Predictions of a model fitted to DFT (not calculations)

[ML-r²SCAN+rVV10 with HSE06 band edges] 1L gallium telluride in contact with Pt3Sn(111) (remark: this method failed a lab check): electron barrier = 0.75 eV
[ML-r²SCAN+rVV10 with HSE06 band edges] monolayer GaS on Cu3Au(111) (remark: this method failed a lab check): electron barrier = 0.63 eV
[ML-r²SCAN+rVV10 with HSE06 band edges] monolayer PdS2 on RhTe2 (remark: this method failed a lab check): electron barrier = 0.96 eV
[ML-r²SCAN+rVV10 with HSE06 band edges] monolayer SnO on IrTe2 (remark: this method failed a lab check): electron barrier = 2.26 eV
[ML-r²SCAN+rVV10 with HSE06 band edges] monolayer MoSe2 on ZrSiS (remark: this method failed a lab check): electron barrier = 1.06 eV
[ML-r²SCAN+rVV10 with HSE06 band edges] 1L antimony telluride in contact with palladium(110) (remark: this method failed a lab check): electron barrier = 0.07 eV
[ML-r²SCAN+rVV10 with HSE06 band edges] 1L molybdenum diselenide in contact with platinum ditelluride (remark: this method failed a lab check): electron barrier = 0.62 eV
[ML-r²SCAN+rVV10 with HSE06 band edges] 1L platinum disulfide in contact with PtTe (remark: this method failed a lab check): electron barrier = 0.83 eV
[ML-r²SCAN+rVV10 with HSE06 band edges] 1L h-BN in contact with molybdenum(111) (remark: this method failed a lab check): electron barrier = 1.89 eV
[ML-r²SCAN+rVV10 with HSE06 band edges] 1L platinum disulfide in contact with titanium carbide (100) (remark: this method failed a lab check): electron barrier = 0.72 eV
[ML-r²SCAN+rVV10 with HSE06 band edges] 1L molybdenum diselenide in contact with ruthenium dioxide (110) (remark: this method failed a lab check): electron barrier = 1.40 eV
[ML-r²SCAN+rVV10 with HSE06 band edges] 1L MoSSe (Se side down) in contact with Ta2Se (remark: this method failed a lab check): electron barrier = 0.41 eV
[ML-r²SCAN+rVV10 with HSE06 band edges] 1L indium monoselenide in contact with 1T-TaSe2 (remark: this method failed a lab check): electron barrier = 0.84 eV
[ML-r²SCAN+rVV10 with HSE06 band edges] monolayer BiOCl on TaN(110) (remark: this method failed a lab check): electron barrier = -0.07 eV
[ML-r²SCAN+rVV10 with HSE06 band edges] 1L molybdenum disulfide in contact with cadmium(10-10) (remark: this method failed a lab check): electron barrier = 0.35 eV
[ML-r²SCAN+rVV10 with HSE06 band edges] 1L hafnium diselenide in contact with gold(110) (remark: this method failed a lab check): electron barrier = 0.23 eV
[ML-r²SCAN+rVV10 with HSE06 band edges] 1L WSSe (Se side down) in contact with Cu3Au(111) (remark: this method failed a lab check): electron barrier = 0.91 eV
[ML-r²SCAN+rVV10 with HSE06 band edges] monolayer α-In2Se3 (tetrahedral In down) on Re(0001) (remark: this method failed a lab check): electron barrier = 0.14 eV
[ML-r²SCAN+rVV10 with HSE06 band edges] monolayer Bi2Se3 on Td-WTe2 (remark: this method failed a lab check): electron barrier = -0.51 eV
[ML-r²SCAN+rVV10 with HSE06 band edges] 1L bismuth selenide in contact with 1T-TaSe2 (remark: this method failed a lab check): electron barrier = -0.38 eV
[ML-r²SCAN+rVV10 with HSE06 band edges] monolayer WSi2N4 on Re(10-10) (remark: this method failed a lab check): electron barrier = 0.76 eV
[ML-r²SCAN+rVV10 with HSE06 band edges] 1L bismuth selenide in contact with CuZn(110) (remark: this method failed a lab check): electron barrier = -0.81 eV
[ML-r²SCAN+rVV10 with HSE06 band edges] monolayer HfSe2 on TiSe2 (remark: this method failed a lab check): electron barrier = 0.66 eV
[ML-r²SCAN+rVV10 with HSE06 band edges] 1L zirconium trisulfide in contact with iridium(111) (remark: this method failed a lab check): electron barrier = 0.26 eV